Estimates for ideal, clean interfaces

Q: What does ML-r²SCAN+rVV10 give for Co₂FeAl (100) (Fm3̄m) grown on Rh (111) (Fm3̄m)?
A: The work of separation is 4.8 J/m².